crystal	space group	method	cohesive energy per atom [eV/atom]
Be2 Cd5 Se7	P4_2/mmc, No. 131	ML-r2SCAN	2.9